Estimates for ideal, clean interfaces

crystal  method  remark  ideal work of separation [J/m2]
bcc tantalum(100) on a half-Heusler DyNiSb(100) substrate  ML-predicted r2SCAN+rVV10  this method failed a lab check: work of separation  3.14
D03 triiron silicide (110) on a cubic SrTl(111) substrate  ML-predicted r2SCAN+rVV10  -  1.74
rhombohedral bismuth telluride (0001) on a hexagonal Al5C3N(0001) substrate  ML-predicted r2SCAN+rVV10  -  0.37
hexagonal Pt2B(10-10) on a rhombohedral Ba3Nb2O8(0001) substrate  ML-predicted r2SCAN+rVV10  this method failed a lab check: work of separation  0.57
R-3m KErTe2(0001) on R-3c Fe2O3(0001)  ML-predicted r2SCAN+rVV10  -  0.8
hexagonal titanium(0001) on a matlockite-type lead fluorobromide (001) substrate  ML-predicted r2SCAN+rVV10  this method failed a lab check: work of separation  1.36
P4/mmm PdHg(101) on Pm-3m Ti3InN(100)  ML-predicted r2SCAN+rVV10  -  2.49
rhodium(001) in contact with magnesium oxide (001) (rock salt type)  ML-predicted r2SCAN+rVV10  this method failed a lab check: a work of adhesion's change between two substrates  1.18